Estimates for ideal, clean interfaces

P4/mmm MnPt(001) grown on Fd-3m SrPd2(100)
functional: estimated r2SCAN+rVV10
work of interfacial separation: 3.13 J/m^2

I4/mmm Gd2BiO2(001) grown on I-4 Ni3P(100)
functional: estimated r2SCAN+rVV10
work of interfacial separation: 2.82 J/m^2